# Machine-learning estimates for real and hypothetical materials (not simulated directly)

- Cs4Rb2Ga3As3S12 (P1): ML-DFT (r2SCAN) mean lattice thermal conductivity with one isotope of each element at 300 K by the Boltzmann equation in r2SCAN 0.35 W/(m K)
- As2TeS2 (C2/m), temperature: 300: ML-r2SCAN+rVV10 mean lattice thermal conductivity with one isotope of each element at 300 K by the Boltzmann equation in r2SCAN 1.38 W/(m K)
- KNiAl2(PO4)3·2H2O (C2/c), for T = 300 K: ML-r2SCAN+U isotopically pure lattice thermal conductivity 2.37 W/(m K)
- Cs3InSb2 (Pnma), for T = 300 K: ML-DFT (r2SCAN) isotopically pure lattice thermal conductivity 0.320 W/(m K)
- Sb3PAu4O12 (P21/c), for T = 300 K: ML-DFT (r2SCAN) isotopically pure lattice thermal conductivity 4.4 W/(m K)
- Mn2HgTe3 (Cc): ML-r2SCAN+rVV10 mean lattice thermal conductivity with one isotope of each element at 300 K by the Boltzmann equation in r2SCAN 0.93 W/(m K)
- Cs3Al3OSe4Te (P-1): ML-DFT (r2SCAN) mean lattice thermal conductivity with one isotope of each element at 300 K by the Boltzmann equation in r2SCAN 0.40 W/(m K)
- dipotassium tetrathiomolybdate (Pnma), for T = 300 K: ML-r2SCAN+rVV10 isotopically pure lattice thermal conductivity 0.51 W/(m K)
- BaLa2IrO6(O2) (P2/m), for T = 300 K: ML-DFT (r2SCAN) isotopically pure lattice thermal conductivity 3.3 W/(m K)
- Mg2Os(CN)6 (P-31m), for T = 300 K: ML-DFT (r2SCAN) isotopically pure lattice thermal conductivity 3.9 W/(m K)
- Zn2B6O11 (P21/c): ML-DFT (r2SCAN) mean lattice thermal conductivity with one isotope of each element at 300 K by the Boltzmann equation in r2SCAN 8.4 W/(m K)
- Li4CrTi3S8 (Cm), for T = 300 K: ML-DFT (r2SCAN) isotopically pure lattice thermal conductivity 3.9 W/(m K)
- Ba3Zn17O20 (Pm): ML-DFT (r2SCAN) mean lattice thermal conductivity with one isotope of each element at 300 K by the Boltzmann equation in r2SCAN 2.58 W/(m K)
- YMnInSe3 (Cmcm), at 300 K: ML-r2SCAN+rVV10 isotopically pure lattice thermal conductivity 0.71 W/(m K)
- Ca2PbGeN4 (Pmn21), for T = 300 K: ML-DFT (r2SCAN) isotopically pure lattice thermal conductivity 11.5 W/(m K)
- TbLu3S6 (P21/m), for T = 300 K: ML-DFT (r2SCAN) isotopically pure lattice thermal conductivity 3.5 W/(m K)